Machine-learning estimates, not calculations

According to ML-predicted r²SCAN+rVV10, Fm-3m CdF₂(111) covered by I4₁/amd Mo₂N(101) (remark: this method failed a lab check: work of separation) has a work of separation of 1.77 J/m². At the ML-predicted r²SCAN+rVV10 level, Pm-3m SrMg(100) on Fd-3m TiW(100) [bcc (100)] shows a work of separation of 2.19 J/m². At the ML-predicted r²SCAN+rVV10 level, Fm-3m Cs₂SnCl₆(100) covered by Fm-3m NbN(100) (remark: this method failed a lab check: work of separation) shows a work of separation of 0.36 J/m². At the ML-predicted r²SCAN+rVV10 level, Pm-3m Fe₄N(111) covered by P6₃/mmc Ta₃AlC₂(0001) shows a work of separation of 5.27 J/m².